ML-r2SCAN predicts that RbNaLiTlF<sub>6</sub> in P-1 has a r2SCAN high-frequency relative permittivity of 2.21. ML-r2SCAN with hybrid band edges predicts that amorphous Ho0.6Ta0.4O1.9 on InGaSb2 (remark: a learned potential made the glass; this method failed a lab check; 4f levels left out) has a ΔE<sub>c</sub> (insulator relative to the semiconductor) of 2.67 eV. ML-RPBE predicts that the (114) surface of TbRh5In2 in I4/mmm has a CO adsorption energy (RPBE) of -2.18 eV. ML-r2SCAN predicts that Ca5Ag3 in P63/mcm has an unscreened plasma frequency of 3.14 eV. ML-HSE06 gives KPbBiSe3 in P21/m an electronic dielectric constant of 9.2. ML-r2SCAN+rVV10 predicts that BaCaSe<sub>2</sub> in R-3m has a shear modulus of elasticity of 28.2 GPa. ML-r2SCAN and r2SCAN+rVV10 gives K<sub>3</sub>Ba<sub>4</sub>H<sub>9</sub>Cl<sub>8</sub> in Cc a static k value of 7.5. ML-r2SCAN gives Cu<sub>4</sub>(SO<sub>4</sub>)Te in P2<sub>1</sub>3 an effective mass of a hole (m*<sub>h</sub>) of 7.2 m_0. ML-r2SCAN predicts that SrIr<sub>3</sub>AuO<sub>9</sub> in C2/m has a bulk elastic modulus of 114 GPa. ML-RPBE predicts that the (121) surface of Os4Ir in I4/m has an OH adsorption energy (RPBE) of 0.18 eV. ML-r2SCAN+rVV10 gives I-42m Cu2CdSnS4(001) on Pna21 ZnSiN2(100), fit 4 (remark: this method failed a lab check) a work of separation W<sub>sep</sub> of 1.05 J m⁻². ML-r2SCAN+rVV10 gives the (-121) face of K<sub>2</sub>VTe<sub>3</sub> in P-1 a VBM depth below vacuum of 4.25 eV. ML-r2SCAN+rVV10 gives RuAl (110) bonded to VC (110) (remark: this method failed a lab check) a work of separation W<sub>sep</sub> of 4.68 J m⁻². ML-HSE06 gives Ga<sub>4</sub>Ru<sub>2</sub>O<sub>9</sub> in P-3c1 a predicted electronic band gap of 1.62 eV. ML-HSE06 predicts that europium thioaluminate (EuAl<sub>2</sub>S<sub>4</sub>) in P2<sub>1</sub>/m has an electronic dielectric constant of 4.79. ML-r2SCAN gives Os2AmO6 in P-3m1 an E<sub>form</sub> of -1.71 eV/atom. ML-r2SCAN+rVV10 predicts that 1L-MoTe<sub>2</sub> in contact with Nb<sub>2</sub>CS<sub>2</sub> has an unrelaxed work of separation W<sub>sep</sub> of 0.36 J m⁻². ML-r2SCAN gives P<sub>2</sub>Ir<sub>2</sub>O<sub>9</sub> in I4/mmm a predicted electronic band gap of 0.00 eV. ML-r2SCAN predicts that a-La<sub>23.6</sub>Si<sub>17.1</sub>O<sub>38.5</sub>N<sub>20.7</sub> (remark: a learned potential made the glass) has a formation energy of -2.69 eV/atom. ML-r2SCAN+U predicts that CoSnF<sub>4</sub> in C2 (remark: without LO-TO splitting) has a highest phonon wavenumber at q = 0 (without LO–TO splitting) of 487 cm^-1. ML-DD-RSH-CAM gives V<sub>O</sub> in LaZrTa<sub>3</sub>O<sub>11</sub> in P6<sub>3</sub>22 (remark: further charges may be stable) a (0/-) charge transition level above the VBM of 5.51 eV. ML-r2SCAN+rVV10 predicts that CsAgF2 in P1 has an E<sub>form</sub> of -2.04 eV/atom. ML-r2SCAN+rVV10 predicts that SrNi<sub>2</sub>Zn in R-3m has a predicted electronic band gap of 0.00 eV. ML-r2SCAN+rVV10 predicts that P6/mmm TaB2(10-12) on P-1 In4Sn3O12(001) (remark: this method failed a lab check) has a work of separation W<sub>sep</sub> of 3.04 J m⁻².